ordered Mg3In0.5Al1.5 (P21/m)
functional: ML-r2SCAN
shear modulus μ: 22 GPa

Ga2 Ge1 O5 (Cmcm), N on the O site (N(O)), in the growth that favours it most
functional: ML-r²SCAN with HSE06 band edges
remark: further charges may be stable
formation energy for EF in the middle of the band gap: 2.4 eV

Hf11 V4 (P42/mnm), (110) slab
functional: ML-r2SCAN
surface energy per unit area: 2.0 J/m²

amorphous Y87Ni13 oxide
functional: ML-r²SCAN+rVV10
remark: a learned potential made the glass
density (d): 5.2 g/cm3

I4/mmm BaO2(110)/Pnma NdBO3(101)
functional: ML-r²SCAN+rVV10
remark: this method failed a lab check
ideal work of separation: 1.0 J/m²

double-layer W6AgTe6
functional: ML-r²SCAN+rVV10
remark: this method failed a lab check
W_sep: 0.35 J/m²

Pd2 Sr1 Zn1 (R-3m), (0001) slab
functional: ML-r2SCAN
S adsorption energy (r2SCAN): -2.4 eV

melt-quenched amorphous silicon zirconium oxynitride (Zr/(Si+Zr) = 0.1, N/(N+O) = 0.31)
functional: ML-r²SCAN+rVV10
remark: a learned potential made the glass
elastic modulus (E): 117 GPa

amorphous SiO2/HfO2 with an oxide layer of 75% Al and 25% Sr
functional: ML-r2SCAN
remark: a learned potential made the glass; this method failed a lab check; the HfO2 is largely crystalline
Vth shift: -0.29 V

DyTaO4 deposited on monolayer MoSe2
functional: ML-r²SCAN with hybrid band edges
remark: a learned potential made the glass; this method failed a lab check; 4f levels left out
electron barrier from MoSe2 into DyTaO4: 1.8 eV

monolayer h-BN on Re(0001)
functional: ML-r²SCAN+rVV10 with HSE06 band edges
remark: this method failed a lab check
n-type Schottky barrier height: 2.2 eV

GaAs1−xSbx (x = 0.9375)/AlAs0.1875P0.25Sb0.5625 heterostructure, pseudomorphic on In0.048Ga0.952As(001)
functional: ML-HSE06+SOC
remark: this method failed a lab check
hole barrier from GaAs0.0625Sb0.9375 into AlAs0.1875P0.25Sb0.5625: 0.9 eV

Ba2Sr3Mg10Mo20 (I4/mmm), Mo and Mg on each other's sites, charge: 0
functional: ML-r2SCAN
formation energy of a close antisite pair: 1.6 eV

Re3Bi on amorphous Al2O3
functional: ML-r2SCAN
remark: a learned potential made the glass; this method failed a lab check
Φm,eff: 4.4 eV

Fe2 Ni6 P1 (Cmmm)
functional: ML-r2SCAN
K0: 203 GPa

Be1 Mg1 O4 Zn2 (I-42m)
functional: ML-r²SCANh
electronic part of the relative permittivity (εel): 3.3